Estimates, from a fitted model

For each compound: ML-estimated elastic constant C12 [GPa]; ML-estimated compression modulus [GPa]; ML-estimated tensile modulus [gigapascals]
V5Te9 = 29.7, 36.9, 45.2
BaMg0.2Nb0.8O3 = 83, 133, 192
Sr3AsCl3 = 9.9, 34.3, 56
hexagonal cesium lithium tungstate [No. 173] = 18.6, 23.6, 32.2
Sc0.8W0.2 = 56, 74, 93
CrHgNi = 90, 118, 122
Ca3In2Si3S12 = 32.4, 49.3, 60
Sr0.06La1.94CuO4 = 94, 137, 182
Al6Ce = 26.1, 81, 120
Ag2Br6Pt = 19.5, 21.4, 21.2
In(CrGe)6 = 51, 111, 170
K3ClO = 9.3, 23.1, 34.1
SrN1.5P0.5O6 = 29.3, 38.3, 38.0
Cr0.1Ni0.9 = 135, 195, 236
Mo3Sb5.9Te1.1 = 74, 112, 152
La1.89Sr0.11KN4 = 49.2, 70, 91
Ba2Ca2P2O = 30.0, 53, 81
hexagonal YGa3 [No. 194] = 47.1, 73, 97
K0.98Rb0.02F = 14.2, 31.5, 41.1
fluorine = 3.57, 4.01, 8.9
Ti0.6V0.4C0.91 = 130, 249, 465
rhombohedral Na2ReS3 [No. 161] = 25.4, 37.3, 49.5
HoCo2O2C = 118, 166, 183
tetragonal Ti5SiB2 [No. 140] = 76, 158, 281